{"formula": "Ti(In) alloy at 400 K", "xc": "ML-r²SCAN", "GB segregation free energy [eV]": -0.24}
{"formula": "monoclinic Hf4Zr3In6C5N2", "sg": "C2/m", "xc": "ML-r²SCAN", "bulk modulus [GPa]": 113}
{"formula": "hexagonal Nb4AuOC2", "sg": "P-6m2", "case": "(0001) facet", "xc": "ML-r²SCAN", "r²SCAN adsorption energy of O [eV]": -2.38}
{"formula": "cubic LaPd2Ge", "sg": "Fm-3m", "case": "(111) facet", "xc": "ML-r²SCAN", "surface energy [J m⁻²]": 0.79}
{"formula": "P3121 IrGe4(0001) on Im-3m Fe(110), fit 2", "xc": "ML-r2SCAN+rVV10", "remark": "this method failed a lab check", "W_sep [J m⁻²]": 3.53}
{"formula": "amorphous La36Mg32Si25Ti7 oxynitride with 23% N", "xc": "an ML model of a learned potential", "ρ [g cm⁻³]": 4.52}
{"formula": "monoclinic RbNaPbO3", "sg": "P21/m", "case": "(10-1) facet, from the bulk band edges", "xc": "ML-HSE06", "ionization potential (IP) [eV]": 5.25}
{"formula": "amorphous Hf89Mo11 oxide", "xc": "ML-r2SCAN+rVV10", "remark": "a learned potential made the glass", "ΔE_f [eV atom⁻¹]": -3.53}
{"formula": "amorphous Hf81Sr19 oxide", "xc": "ML-r2SCAN+rVV10", "remark": "a learned potential made the glass", "ρ [g cm⁻³]": 8.44}
{"formula": "Si30.7Ti7.4Al2.9O16.5N42.6 glass", "xc": "ML-r2SCAN+rVV10", "remark": "a learned potential made the glass", "Young's modulus [GPa]": 188}
{"formula": "NaSbO3/SrHf0.5Ti0.5O3 heterojunction, pseudomorphic on Sr0.5Pb0.5Hf0.5Sn0.5O3(001)", "xc": "an ML model of a dielectric-dependent hybrid+SOC", "remark": "this method failed a lab check", "electron barrier from NaSbO3 into SrHf0.5Ti0.5O3 [eV]": 2.36}
{"formula": "Ac2O2Te", "sg": "I4/mmm", "case": "O on Te's site", "xc": "ML-DD-RSH-CAM", "remark": "further charges may be stable", "acceptor level (-/0) above E_v [eV]": 3.13}
{"formula": "Y2NiV6", "sg": "C2/m", "xc": "ML-r²SCAN", "free-carrier plasma frequency [eV]": 1.89}
{"formula": "cubic BaNbO3(110) on cubic Cs2TeBr6(100)", "xc": "ML-r2SCAN+rVV10 with HSE06 band edges", "remark": "this method failed a lab check", "n-type SBH [eV]": 0.44}
{"formula": "trigonal CaAlSiH", "sg": "P3m1", "xc": "ML-r²SCAN", "clamped-ion permittivity ε_∞ computed with the r2SCAN functional": 12.1}
{"formula": "NaPtZn2", "sg": "R-3m", "case": "(0001) surface", "xc": "ML-r²SCAN", "surface energy [J m⁻²]": 0.43}
{"formula": "SrYAlCoNi8", "sg": "Cmmm", "xc": "ML-r²SCAN", "free-carrier plasma frequency [eV]": 3.08}
{"formula": "trigonal K2Ba5Mg4Co8As12", "sg": "P-3m1", "xc": "ML-r2SCAN+rVV10", "formation enthalpy [eV atom⁻¹]": -0.67}
{"formula": "rhombohedral Hf2W3Fe", "sg": "R-3m", "case": "(01-15) facet", "xc": "ML-r²SCAN", "workfunction [eV]": 4.08}
{"formula": "cubic Y3Cu3Sb4", "sg": "I-43d", "case": "La dopant on a Cu site", "xc": "ML-r2SCAN with HSE06 band edges", "remark": "further charges may be stable", "acceptor level (-/0) above E_v [eV]": 0.73}
{"formula": "trigonal Ca3SbS4N3", "sg": "P31c", "xc": "ML-r2SCAN+rVV10", "average lattice thermal conductivity κ_L at 300 K without isotope scattering (Boltzmann transport equation, r2SCAN) [W/m-K]": 1.45}
{"formula": "Si30.6Sr6.5B3.7O31.4N27.8 glass", "xc": "ML-r2SCAN with HSE06's shift", "remark": "a learned potential made the glass; this method failed a lab check", "predicted E_g (Tauc) [eV]": 5.04}
{"formula": "(Lu0.9Al0.05La0.05)2O3 glass", "xc": "ML-r2SCAN with HSE06's shift", "remark": "a learned potential made the glass; this method failed a lab check", "predicted E_g (Tauc) [eV]": 5.05}
{"formula": "tetragonal Ga2AsP(001) [zincblende (100)]/antifluorite Rh2P(100)", "xc": "ML-r2SCAN+rVV10", "remark": "this method failed a lab check", "W_sep [J m⁻²]": 3.37}
{"formula": "crystalline Ni3Sc/amorphous ZrO2", "xc": "ML-r²SCAN", "remark": "a learned potential made the glass; this method failed a lab check", "effective workfunction Φ_eff [eV]": 3.87}
{"formula": "tetragonal CaGa2Ag2Pd14Ru2", "sg": "P4/mmm", "xc": "ML-r²SCAN", "shear modulus of elasticity [GPa]": 51}
{"formula": "rhombohedral SrZn2Sn4Sb2O15", "sg": "R-3", "xc": "ML-r²SCAN", "remark": "without LO-TO splitting", "highest phonon wavenumber at q = 0 (without LO–TO splitting) [1/cm]": 698}
{"formula": "monoclinic Dy4O4(BO3)Cl", "sg": "P21/c", "case": "(101) facet, from the bulk band edges", "xc": "ML-r²SCAN", "remark": "4f levels left out", "ionization potential (IP) [eV]": 6.81}
{"formula": "trigonal Y3MgSn2", "sg": "P-3m1", "xc": "ML-r²SCAN", "free-carrier plasma frequency [eV]": 2.55}
{"formula": "triclinic H40C15Br2N3O15", "sg": "P-1", "case": "neutral O-site vacancy, O-rich conditions", "xc": "ML-r²SCAN", "ΔE_f [eV]": 1.02}
{"formula": "monoclinic P11H9FBr2O2", "sg": "P21", "xc": "ML-r2SCAN+rVV10", "electron effective mass [mₑ]": 4.4}
{"formula": "I41md NbP(001) on Cmcm Y2Nb2Ge7(010)", "xc": "ML-r2SCAN+rVV10 with HSE06 band edges", "remark": "this method failed a lab check", "n-type SBH [eV]": 0.47}